Estimates for ideal, clean interfaces

{"formula": "tetragonal TiAl(101) with a tetragonal NbGa3(101) overlayer", "xc": "ML-r2SCAN+rVV10", "work of separation [J/m²]": 3.27}
{"formula": "orthorhombic Rb2PtS2(001) with a tetragonal AgAlTe2(110) overlayer", "xc": "ML-r2SCAN+rVV10", "work of separation [J/m²]": 0.3}
{"formula": "Fm-3m Rh(111) on Im-3m Nb(100)", "xc": "ML-r2SCAN+rVV10", "work of separation [J/m²]": 5.26}
{"formula": "Tl(0001) on MoB2(10−14) (rhombohedral MoB2 structure)", "xc": "ML-r2SCAN+rVV10", "remark": "this method has passed no lab check, and failed one on pairs that react", "work of separation [J/m²]": 1.58}
{"formula": "P63/mmc Cd(0001) on P4132 Ta3Al2C(100)", "xc": "ML-r2SCAN+rVV10", "work of separation [J/m²]": 2.27}
{"formula": "R-3c LaCuO3(10-14) on Pm-3m CoGa(110)", "xc": "ML-r2SCAN+rVV10", "work of separation [J/m²]": 2.28}
{"formula": "P-3m1 La2O2S(0001) on R-3m Ge4As2Te7(0001)", "xc": "ML-r2SCAN+rVV10", "work of separation [J/m²]": 0.48}
{"formula": "tetragonal TaO2(101) with a cubic YPt3(111) overlayer", "xc": "ML-r2SCAN+rVV10", "work of separation [J/m²]": 2.95}
{"formula": "orthorhombic TaNi3(001) with a hexagonal ThIr5(10-10) overlayer", "xc": "ML-r2SCAN+rVV10", "work of separation [J/m²]": 5.28}
{"formula": "cubic SrHg(111) with a cubic Rh2P(110) overlayer", "xc": "ML-r2SCAN+rVV10", "work of separation [J/m²]": 2.07}
{"formula": "tetragonal TaO2(100) with a cubic FeCo(110) overlayer", "xc": "ML-r2SCAN+rVV10", "work of separation [J/m²]": 2.09}
{"formula": "cubic K2SiF6(111) with a cubic Co2FeAl(100) overlayer", "xc": "ML-r2SCAN+rVV10", "remark": "this method failed a lab check: work of separation", "work of separation [J/m²]": 0.26}
{"formula": "tetragonal Hf3Te2(001) with a monoclinic TaSb2(10-1) overlayer", "xc": "ML-r2SCAN+rVV10", "work of separation [J/m²]": 0.4}
{"formula": "tetragonal Nb5Te4(110) with a tetragonal Pd4S(110) overlayer", "xc": "ML-r2SCAN+rVV10", "work of separation [J/m²]": 2.21}
{"formula": "cubic Ni(100) with an orthorhombic Ag3Sn(100) overlayer", "xc": "ML-r2SCAN+rVV10", "work of separation [J/m²]": 3.02}
{"formula": "Pd(111) on Al2O3(0001) (corundum structure)", "xc": "ML-r2SCAN+rVV10", "remark": "this method failed a lab check: a work of adhesion's change between two substrates", "work of separation [J/m²]": 1.33}
{"formula": "orthorhombic GeF2(101) with a rhombohedral LaAlO3(10-11) overlayer", "xc": "ML-r2SCAN+rVV10", "work of separation [J/m²]": 1.32}
{"formula": "cubic Ca3PN(110) with an orthorhombic YSi(010) overlayer", "xc": "ML-r2SCAN+rVV10", "remark": "this method failed a lab check: work of separation", "work of separation [J/m²]": 1.28}
{"formula": "tetragonal TaO2(100) with an orthorhombic Cu3Al(100) overlayer", "xc": "ML-r2SCAN+rVV10", "work of separation [J/m²]": 1.21}
{"formula": "cubic LiZnN(110) with a trigonal Ge2As2Te5(0001) overlayer", "xc": "ML-r2SCAN+rVV10", "work of separation [J/m²]": 0.5}
{"formula": "orthorhombic ZrSi(001) with a cubic Cu(110) overlayer", "xc": "ML-r2SCAN+rVV10", "work of separation [J/m²]": 3.15}
{"formula": "orthorhombic BaAu2P4(001) with a hexagonal ZrTe(10-11) overlayer", "xc": "ML-r2SCAN+rVV10", "remark": "this method failed a lab check: work of separation", "work of separation [J/m²]": 2.52}
{"formula": "Rh(001) on a WSi-terminated W5Si3(110) substrate", "xc": "ML-r2SCAN+rVV10", "remark": "this method has passed no lab check, and failed one on pairs that react", "work of separation [J/m²]": 5.67}
{"formula": "orthorhombic CaBr2(110) with a SiO2(101) [P4_12_12] overlayer", "xc": "ML-r2SCAN+rVV10", "work of separation [J/m²]": 1.65}
{"formula": "P63/mmc Co(0001) on I-42d CuPN2(110)", "xc": "ML-r2SCAN+rVV10", "remark": "this method failed a lab check: work of separation", "work of separation [J/m²]": 2.46}
{"formula": "P42/nmc ZrO2(100) on P63mc AlN(11-20)", "xc": "ML-r2SCAN+rVV10", "work of separation [J/m²]": 2.12}
{"formula": "trigonal Si3N4(10-10) with a cubic YPt2(110) overlayer", "xc": "ML-r2SCAN+rVV10", "remark": "this method failed a lab check: work of separation", "work of separation [J/m²]": 3.45}
{"formula": "tetragonal GeO2(101) with an orthorhombic Pb2OClF(001) overlayer", "xc": "ML-r2SCAN+rVV10", "work of separation [J/m²]": 0.96}
{"formula": "cubic Cu2O(110) with a tetragonal K2PdCl4(201) overlayer", "xc": "ML-r2SCAN+rVV10", "work of separation [J/m²]": 0.62}
{"formula": "I41/amd WB(001) on P63/mmc AlTi4N3(0001)", "xc": "ML-r2SCAN+rVV10", "work of separation [J/m²]": 5.67}
{"formula": "cubic NaCl(100) with a rhombohedral CsGeI3(11-20) overlayer", "xc": "ML-r2SCAN+rVV10", "work of separation [J/m²]": 0.14}
{"formula": "P63/mmc Ti2AlC(0001) on I4/mcm Hf2Si(211)", "xc": "ML-r2SCAN+rVV10", "work of separation [J/m²]": 4.13}